## Rh3Cr on amorphous Al2O3
ML-r2SCAN results
remark: a learned potential made the glass
work of separation W_sep without relaxation: 1.54 J/m^2

## Al0.875Ga0.125As0.5625P0.4375/In0.125Al0.75Ga0.125P heterostructure, (110) orientation, at the in-plane lattice constant of GaAs
ML-HSE06 + spin-orbit coupling results
remark: this method failed a lab check
VBO (first layer − the second layer): 0.17 eV